Surrogate-model predictions

We ran ML-estimated DFT-HSE06 on Na_{Al}–Ti_{Al} in theta-aluminum oxide (remark: shallow levels aren't counted) and found that its (+1/0) donor level above the valence band is 0.76 eV.